# Learned estimates of DFT results for known or invented materials (not calculations)

| Compound | Theory | Remark | Conduction band offset ΔEc (positive if lower in the first layer) [eV] |
|---|---|---|---|
| InSb/In0.8125Ga0.1875As0.6875Sb0.3125 on GaAs(110) | ML-HSE06 with spin–orbit coupling | this method failed a lab check | 0.04 |
| GaAs0.5Sb0.5/In0.3125Al0.6875As0.9375P0.0625 on InAs0.5P0.5(001) | ML-HSE06 with spin–orbit coupling | this method failed a lab check | 0.37 |
| Mg0.1875Cd0.125Zn0.6875O–AlGaN (Al fraction 0.125) heterointerface, (0001) orientation, at the in-plane lattice constant of GaN | ML-HSE06 with spin–orbit coupling | this method failed a lab check | 0.58 |
| In0.25Ga0.75As/In0.25Al0.75As0.25P0.75 on GaAs(001) | ML-HSE06 with spin–orbit coupling | this method failed a lab check | 0.26 |
| SiGe (Ge fraction 0.84375)–InAlAs (In fraction 0.25) heterointerface, (001) orientation, at the in-plane lattice constant of GaAs | ML-HSE06 with spin–orbit coupling | this method failed a lab check | 0.10 |
| In0.125Al0.125Ga0.75As0.125P0.875/Al0.625Ga0.375P on GaAs(001) | ML-HSE06 with spin–orbit coupling | this method failed a lab check | -0.31 |
| ZnSe–Al0.875Ga0.125As0.625Sb0.375 heterointerface, (001) orientation, at the in-plane lattice constant of GaAs0.125P0.875 | ML-HSE06 with spin–orbit coupling | this method failed a lab check | -0.28 |
| AlGaAs (Al fraction 0.3125)–AlGaAs (Al fraction 0.1875) heterointerface, (001) orientation, at the in-plane lattice constant of InAs | ML-HSE06 with spin–orbit coupling | this method failed a lab check | -0.09 |
| Al0.125Ga0.875Sb/In0.5Ga0.5Sb on InAs(110) | ML-HSE06 with spin–orbit coupling | this method failed a lab check | -0.16 |
| In0.3125Al0.25Ga0.4375As0.25P0.75/In0.4375Ga0.5625P on GaAs(110) | ML-HSE06 with spin–orbit coupling | this method failed a lab check | -0.13 |
| In0.6875Ga0.3125As0.4375P0.5625/Si0.09375Ge0.90625 on InP(001) | ML-HSE06 with spin–orbit coupling | this method failed a lab check | -0.02 |
| Ge–ZnMgSe (Zn fraction 0.3125) heterointerface, (110) orientation, at the in-plane lattice constant of In0.35Ga0.65As | ML-HSE06 with spin–orbit coupling | this method failed a lab check | 0.60 |